Machine-learning estimates, not calculations

compound	space group	system	method	remark	result
alpha-GaN	-	Ni occupying one Ga site directly beside B occupying one Ga site	ML-predicted HSE06	shallow levels aren't counted	distance of the +1/0 level below the conduction band 2.91 eV
zinc-blende BAs	-	Be_i-H_i complex	ML-estimated HSE06	shallow levels aren't counted	ε(0/-1) measured down from the conduction band edge 0.79 eV
monoclinic ZrO2	P21/c	complex of a V_Zr vacancy and interstitial Be	ML-estimated HSE06	shallow levels aren't counted	charge transition level (0/-2) below the conduction band minimum 3.69 eV
bixbyite In2O3	Ia-3	Ge_In-Cu_i complex	surrogate HSE06	shallow levels aren't counted	+3/+2 level below the conduction band minimum 1.49 eV
wurtzite AlN	-	Mg_Al-Cr_i pair	ML-predicted HSE06	shallow levels aren't counted	+2/+1 level below the conduction band minimum 4.75 eV
α-quartz SiO2	-	nearest-neighbour pair of K on the Si sublattice and one Li atom in an interstitial position	surrogate HSE06	shallow levels aren't counted	transition level below conduction band (+2/+1) 7.45 eV
rhombohedral LaAlO3	-	Se_O substitutional defect immediately neighbouring Ta at a site normally held by Al	estimated HSE06	shallow levels aren't counted	energy of the +6/+4 transition below the conduction band bottom 5.02 eV
alpha-Al2O3	R-3c	complex of Sn on the Al sublattice and substitutional Cd on the Al site at nearest-neighbour separation	ML-estimated HSE06	shallow levels aren't counted	transition level below conduction band (+2/+1) 7.99 eV